Estimates for ideal, clean interfaces

* Hf$_{3}$AlN(021)/CrB(010) stack: ML-estimated r2SCAN+rVV10 work of separation 5.3 J/m²
* I4/mmm NbGa3(001) on P-421m BaTe3(001): ML-estimated r2SCAN+rVV10 (remark: this method failed a lab check: work of separation) work of separation 1.4 J/m²
* ZrTe$_{2}$(0001)/Ge$_{2}$As$_{2}$Te$_{5}$(0001) stack: ML-estimated r2SCAN+rVV10 (remark: this method failed a lab check: work of separation) work of separation 0.3 J/m²
* Hf$_{3}$Ge$_{2}$(110)/RuIn$_{3}$(101) stack: ML-estimated r2SCAN+rVV10 (remark: this method failed a lab check: work of separation) work of separation 3.1 J/m²
* RbHoS$_{2}$(0001)/tetragonal BaTiO$_{3}$(100) stack: ML-estimated r2SCAN+rVV10 work of separation 0.5 J/m²
* Ibam V6Si5(110) on Im-3m V(111): ML-estimated r2SCAN+rVV10 work of separation 5.2 J/m²
* Pm-3n Mo3Ge(100) on Pm-3m TaIr3(100): ML-estimated r2SCAN+rVV10 work of separation 4.8 J/m²
* NbSe$_{2}$(0001)/Sc$_{2}$C(0001) stack: ML-estimated r2SCAN+rVV10 work of separation 4 J/m²